Rough figures, taken from calculations and perturbed at random

approximate HSE06 predicts that Al occupying one Hf site next to La occupying one Zr site in Hf0.5Zr0.5O2 in hafnia's polar orthorhombic form, with Hf and Zr in alternate (001) planes (remark: Al_Hf–La_Zr(0) can rearrange into a lower defect; the host may rearrange around Al_Hf–La_Zr(0); Al_Hf–La_Zr can rearrange into a lower defect) has a binding energy associated with Al_Hf(0) + La_Zr(0) → Al_Hf–La_Zr(0) of 1.22 eV.